Approximate values from a learned model for possibly hypothetical materials

When monoclinic NbV$_{5}$Ga$_{6}$ [No. 10] is calculated with ML-r²SCAN, the interband part of Im ε(ω) at a photon energy of 2 eV is 21.2.

We ran ML-r²SCAN on Cu7Zn3 [C2/m] and found that its interband part of Im ε(ω) at a photon energy of 2 eV is 1.44.

We ran ML-r²SCAN on tetragonal CaNiAuSi$_{2}$ [No. 119] and found that its interband part of Im ε(ω) at a photon energy of 2 eV is 8.8.

We ran ML-r²SCAN on La3Lu4Ag [P4/mmm] and found that its interband part of Im ε(ω) at a photon energy of 2 eV is 19.2.

We ran ML-r²SCAN on rhombohedral Hf$_{5}$Sn$_{2}$N$_{3}$ [No. 146] and found that its interband part of Im ε(ω) at a photon energy of 2 eV is 18.8.

When orthorhombic ZnTe$_{5}$ [No. 65] is calculated with ML-r²SCAN+rVV10, the interband part of Im ε(ω) at a photon energy of 2 eV is 17.4.

We ran ML-r²SCAN on tetragonal CaRh$_{2}$Sc$_{2}$ [No. 139] and found that its interband part of Im ε(ω) at a photon energy of 2 eV is 12.8.

We ran ML-r²SCAN on orthorhombic SrPdAl [No. 57] and found that its interband part of Im ε(ω) at a photon energy of 2 eV is 15.4.

We ran ML-r²SCAN on cubic ThAu$_{2}$Sn [No. 225] and found that its interband part of Im ε(ω) at a photon energy of 2 eV is 13.8.

When orthorhombic Cu$_{3}$Bi$_{10}$Pt$_{2}$ [No. 72] is calculated with ML-r²SCAN+rVV10, the interband part of Im ε(ω) at a photon energy of 2 eV is 26.5.

We ran ML-r²SCAN on monoclinic Co$_{4}$ZnAl [No. 15] and found that its interband part of Im ε(ω) at a photon energy of 2 eV is 16.9.

When orthorhombic Zr$_{2}$Au$_{2}$Zn [No. 71] is calculated with ML-r²SCAN, the interband part of Im ε(ω) at a photon energy of 2 eV is 18.1.

When trigonal SrLaMg$_{2}$Mn$_{2}$ [No. 164] is calculated with ML-r²SCAN, the interband part of Im ε(ω) at a photon energy of 2 eV is 15.4.

When orthorhombic Ni$_{2}$AlGe$_{3}$ [No. 38] is calculated with ML-r²SCAN, the interband part of Im ε(ω) at a photon energy of 2 eV is 23.6.

We ran ML-r²SCAN on monoclinic Sc$_{3}$Ag$_{2}$Mo$_{4}$ [No. 12] and found that its interband part of Im ε(ω) at a photon energy of 2 eV is 25.9.

When cubic IrMnCo$_{4}$ [No. 216] is calculated with ML-r²SCAN, the interband part of Im ε(ω) at a photon energy of 2 eV is 25.5.